- Ni₂CuLa₆O₁₂ (Cm), (001) surface, from the bulk band edges: ML-HSE06 hybrid DFT ionization potential 4.98 eV
- BaAs₂O₆ (P-31m), Oᵢ: ML-r2SCAN with HSE06 band edges (remark: further charges may be stable) transition level above valence band (+1/0) 1.72 eV